Estimates, from a fitted model

For each compound: ML-estimated static dielectric constant; ML-estimated band gap [eV]; ML-estimated highest optical mode frequency [cm⁻¹]; ML-estimated high-frequency relative permittivity
CsAlSn is 15.1 0.74 290 11.7
NdHoS3 (No. 62) is 19.8 2.28 330 6.9
ErAsO4 is 9.2 5.82 900 3.26
NClO is 4.40 3.52 1600 3.02
Sr5Ta2.9Nb1.1O15 is 33.7 4.15 910 4.17
PrTiAgO4 is 42.1 3.04 760 5.2
MnCoH5 is 15.0 2.43 2000 6.4
Li2NiFeO4 is 16.5 1.26 640 5.7
Sr3Ta2MgO9 is 27.4 4.49 850 3.95
gadolinium titanium niobate is 31.4 3.77 860 4.97
K3GdTi3MnO11 is 42.2 2.54 800 4.54
MgNaCl3 is 7.2 7.39 330 2.60
CeBSe3 is 13.3 1.88 710 6.5
C2/m RbCr2FeO8 is 9.3 1.50 950 4.22
Sr3LaAs3O12 is 11.9 5.04 880 3.20
SiAg2Se3 is 10.2 1.86 460 7.0
Na2Zn3Fe2Cl14 is 6.3 2.78 360 3.17
lanthanum dioxymonocyanamide is 14.0 4.30 2000 4.11
Hf3Ti2(PbO3)5 is 277 3.62 760 5.7
Rb2Sn2PdSeO6 is 8.6 2.02 780 3.71
PbSn0.47Ti0.53O3 is 791 3.23 700 6.1
Li2Ca5W3O15 is 20.8 3.84 870 4.09
RbSr2Br5 is 6.9 5.94 170 2.81
PbTi0.15Hf0.85O3 is 111 3.68 780 5.5